compound  functional  remark  separation work [J/m²]
hexagonal MoP(10-10) grown on monoclinic Co2Al9(001), fit 2  ML-r2SCAN+rVV10  this method failed a lab check  2.8
Pm-3m TbHg(110) on P63/mmc Nb2GaC(0001)  ML-r2SCAN+rVV10  this method failed a lab check  3.2
tetragonal W5Si3(101) grown on hexagonal GaN(10-10)  ML-r2SCAN+rVV10  this method failed a lab check  2.8
orthorhombic BaPd(010) grown on hexagonal MoSe2(0001)  ML-r2SCAN+rVV10  this method failed a lab check  0.7
cubic LaAlO3(100) grown on cubic SrMnO3(111)  ML-r2SCAN+rVV10  this method failed a lab check  2.9
P63mc CdS(0001)A on P63/mmc MoS2(0001)  ML-r2SCAN+rVV10  this method failed a lab check  0.3
rhombohedral Zn2SiO4(21-31) grown on rhombohedral Al4C3(0001)  ML-r2SCAN+rVV10  this method failed a lab check  1.5
Pm-3n Nb3Au(110) on P42/mnm SnO2(100), fit 4  ML-r2SCAN+rVV10  this method failed a lab check  4.4
cubic PtP2(110) grown on cubic CsH(110), fit 2  ML-r2SCAN+rVV10  this method failed a lab check  1.1
cubic YPt2(110) grown on cubic NaF(100)  ML-r2SCAN+rVV10  this method failed a lab check  0.7
Fd-3m Ge(110) on I4/mmm KAgO(110)  ML-r2SCAN+rVV10  this method failed a lab check  0.7
R3m NiS(02-21) on R-3m YOF(0001)  ML-r2SCAN+rVV10  this method failed a lab check  0.4